# Machine-learning estimates for possibly hypothetical materials

antimonene monolayer/Mg(0001) / ML-r2SCAN+rVV10 with HSE06 band edges (remark: this method failed a lab check) / n-type Schottky barrier height 0.67 eV
ordered Ba0.75Sr0.25GeO3 (100) surface (I4mm) / ML-r2SCAN+rVV10 / surface energy γ 1.12 J m-2
AuNb2 (107) surface (I4/mmm) / ML-DFT-r2SCAN / WF 4.18 eV
PbZrO3/LaScO3 on PrScO3(001) / an ML model of a dielectric-dependent hybrid+SOC (remark: this method failed a lab check) / Ev(PbZrO3) - Ev(LaScO3) 0.85 eV